Estimated by a model fitted to DFT

ML-estimated r²SCAN+rVV10 gives YGa2(0001) on a SiO2(001) (P4_12_12) substrate (remark: this method failed a lab check: work of separation) a work per unit area to separate the interface into two free surfaces of 2.9 J/m².